Surrogate-model predictions for known or invented materials (not first-principles results).

Task: estimate the ML-r2SCAN shifted to the HSE06 gap result for the calcium mercury hydride CaHgH4 (space group Cmc21).
Answer: maximum theoretical PV efficiency for a 0.5-micrometer-thick absorber (direct absorption only) 2 %

Q: What does ML-DFT-r2SCAN give for IrCuO2F2 (space group P321)?
A: The sub-bandgap reflectance is 0.29.

Q: What does ML-r2SCAN with HSE06 band edges give for interstitial H in Cu6TaNbSe8 (space group F-43m) (in the growth that favours it most) (remark: further charges may be stable)?
A: The formation energy at the VBM for charge state +1 is 0.9 eV.

Q: What does ML-DFT-r2SCAN give for intermetallic Ba7Rh6Sn23 (space group P-3m1)?
A: The Debye temperature is 214 K.